Estimates, from a fitted model

Columns: ML-estimated atomic volume [Å³]; ML-estimated thermal conductivity [W/(m K)]; ML-estimated formation enthalpy [eV/atom]; ML-estimated Debye temperature [K]; ML-estimated Hill shear modulus [gigapascals]
Ag12GeC4O3 [P21/c, No. 14] is 15.48, 1.11, 0.16, 195, 22
Al3Na16N2O21 [C2/c, No. 15] is 12.35, 2.13, -1.82, 451, 26
CaGaHN2 [C2/m, No. 12] is 12.37, 7.8, -0.78, 472, 50
SrPt(AsO4)2 is 13.66, 2.73, -1.66, 330, 34
CsEu3O4 is 18.72, 1.88, -2.99, 280, 38
ZnAu11.75Lu0.25H10O24 is 11.77, 3.78, -0.51, 236, 24
Cr2PbS4 is 19.16, 1.60, -0.79, 273, 36
SrAsIO2 is 21.5, 1.27, -2.02, 216, 20
Cu7TaSe6 (copper tantalum selenide) is 19.25, 1.17, -0.39, 218, 23
Zn4GeP4H12O22 is 9.73, 1.52, -1.79, 425, 26
Pd12H20Cl8N2Ni3O2 is 12.05, 3.71, -0.47, 238, 16
Tb3Y3NbCo3O16 is 12.27, 1.78, -3.07, 461, 74
Ba7Os4Br2O15 is 18.28, 1.95, -2.28, 249, 29
KScAs0.4P1.6H2O8 is 12.28, 1.93, -2.47, 455, 30
Co-Au compound CoAu is 14.13, 45.1, 0.10, 249, 53
BaLuAsO5 [P3121, No. 152] is 15.27, 2.13, -2.91, 343, 42
BaPr2MnSe5 is 26.7, 0.86, -1.90, 211, 28
ZnH2S2O8 is 11.05, 1.50, -1.49, 384, 23
BaSi2InO6 is 13.61, 2.56, -2.96, 421, 47
La1.2Sr2.7Ru0.25Ti0.75O7.31 is 14.49, 1.77, -3.23, 408, 59
Ba2GdCu3O7 (barium gadolinium copper oxide) is 13.46, 4.85, -2.11, 380, 62
KB3H12Al2 is 10.59, 3.76, -0.20, 423, 12
GdGaAg2 is 19.67, 15.9, -0.40, 185, 23
Hf54As17 (hafnium arsenide) is 20.0, 2.79, -0.74, 217, 62
Mn3H12C6Br2O3 is 11.60, 1.79, -0.53, 274, 10
CdCoF4 (cadmium cobalt fluoride) is 12.63, 2.39, -2.34, 358, 33
Mg2Mn2Fe2Nb4O [I4/mmm, No. 139] is 14.77, 4.16, -0.44, 366, 70
LaFeAsO0.99F0.01 is 17.71, 3.60, -2.00, 318, 44
Tl2Cu2PdBr8 (thallium copper palladium bromide) [C2/m, No. 12] is 28.7, 0.58, -0.63, 115, 6.7
Li2Si3NiO8 is 10.87, 3.76, -2.74, 647, 54
Mn2Ba2NiSe2O2 [I4/mmm, No. 139] is 19.39, 1.69, -1.81, 232, 35
Eu-Ni-Ga compound EuNi2Ga is 17.69, 19.3, -0.43, 246, 36